Properties predicted by machine learning (not calculations).

(110) AgBSe2 surface (space group I-42d, no. 122), from the bulk band edges / ML-DFT-HSE06 / valence band maximum below the vacuum level 5.70 eV
Li4(OH)3Cl (space group P2_1/m, no. 11) / ML-DFT-HSE06 / estimated E_gap 6.61 eV
film of cubic CoAl(110) on tetragonal AlInAs2(100) [zincblende (110)] / ML-r2SCAN+rVV10 with HSE06 band edges (remark: this method failed a lab check) / n-type Schottky barrier 0.26 eV
bismuth orthotantalate (BiTaO4) (space group I4_1/a, no. 88), Bi vacancy (v_Bi) diffusion, ion charge: 3, path: the easiest / ML-r2SCAN on a learned potential's paths / migration energy barrier 2.74 eV
gallium(I) chloride (GaCl) (space group P6_3/mmc, no. 194) / ML-r2SCAN+rVV10 / directionally averaged lattice thermal conductivity κl at 300 K for a monoisotopic composition (Peierls–Boltzmann equation, r2SCAN) 1.14 W/mK
tetragonal BaNb7O9(001)/cubic PbSe(111) interface / ML-r2SCAN+rVV10 (remark: this method failed a lab check) / work of separation (WoS) 0.72 J/m²
Tl4Ni3Mn3O12 (space group P-1, no. 2) / ML-r2SCAN+U / formation energy per atom -1.34 eV per atom
(11-20) PdSn4Te4 surface (space group R3m, no. 160) / ML-r2SCAN+rVV10 / electron work function 4.49 eV